Surrogate-model predictions

monoclinic HfO2, complex of B substituting for Hf and a Cu atom occupying a Hf site
functional: ML-predicted HSE06
binding energy (positive if they attract) (B_Hf(0) + Cu_Hf(0) → B_Hf–Cu_Hf(0)): 1.41 eV